Learned estimates of DFT results for known or invented materials:

[ML-DFT-r2SCAN] amorphous SiO2/HfO2 with an oxide layer of 50% Cs and 50% Hg (remark: a learned potential made the glass; this method failed a lab check; the HfO2 is largely crystalline): shift in threshold voltage = -1.664 V
[ML-DFT-r2SCAN] a-SiO2/a-HfO2 interface with Sn–Ca oxide interlayer (cation ratio 75:25) (remark: a learned potential made the glass; this method failed a lab check; the HfO2 is largely crystalline): shift in threshold voltage = -0.253 V
[ML-DFT-r2SCAN] SiO2/HfO2 (amorphous, oxide dipole layer with Al/Gd = 50/50, Al + Gd dose: 3.6×10¹⁴ atoms/cm²) (remark: a learned potential made the glass; this method failed a lab check; the HfO2 is largely crystalline): shift in threshold voltage = -0.207 V
[ML-DFT-r2SCAN] a-SiO2/a-HfO2 interface with Gd–Sm oxide interlayer (cation ratio 50:50) (remark: a learned potential made the glass; this method failed a lab check; the HfO2 is largely crystalline): shift in threshold voltage = -0.475 V
[ML-DFT-r2SCAN] amorphous SiO2/HfO2 with an oxide layer of 50% Tc and 50% Sr (remark: a learned potential made the glass; this method failed a lab check; the HfO2 is largely crystalline): shift in threshold voltage = -0.704 V
[ML-DFT-r2SCAN] a-SiO2/a-HfO2 interface with Ti–P oxide interlayer (cation ratio 75:25) (remark: a learned potential made the glass; this method failed a lab check; the HfO2 is largely crystalline): shift in threshold voltage = -0.207 V
[ML-DFT-r2SCAN] amorphous SiO2/HfO2 with an oxide layer of 75% Nb and 25% Te (remark: a learned potential made the glass; this method failed a lab check; the HfO2 is largely crystalline): shift in threshold voltage = -0.476 V
[ML-DFT-r2SCAN] a-SiO2/a-HfO2 interface with Li–Ge oxide interlayer (cation ratio 50:50) (remark: a learned potential made the glass; this method failed a lab check; the HfO2 is largely crystalline): shift in threshold voltage = -0.537 V
[ML-DFT-r2SCAN] amorphous SiO2/HfO2 with an oxide layer of 75% Nb and 25% Ac (remark: a learned potential made the glass; this method failed a lab check; the HfO2 is largely crystalline): shift in threshold voltage = -0.288 V
[ML-DFT-r2SCAN] amorphous SiO2/HfO2 with an oxide layer of 75% Ba and 25% Pm (remark: a learned potential made the glass; this method failed a lab check; the HfO2 is largely crystalline): shift in threshold voltage = -1.193 V
[ML-DFT-r2SCAN] amorphous SiO2/HfO2 with an oxide layer of B (remark: a learned potential made the glass; this method failed a lab check; the HfO2 is largely crystalline): shift in threshold voltage = -0.140 V